## Ni2W [Immm], (001) facet
ML-DFT-r2SCAN results
WF: 5.23 eV

## Fe2ScBa4CsO11 [Fm-3m], neutral oxygen vacancy defect, O-rich chemical potentials
ML-DFT-r2SCAN results
defect formation energy: 0.42 eV

## Ga5In3Sr10B2O25 [Cm]
ML-DFT-HSE06 results
predicted Eg: 3.81 eV

## amorphous Si–La–In–O (26.1 at.% Si, 5.9 at.% La, 2.8 at.% In and 65.2 at.% O)
ML-r2SCAN with HSE06's shift results
remark: a learned potential made the glass; this method failed a lab check
predicted Tauc band gap: 6.13 eV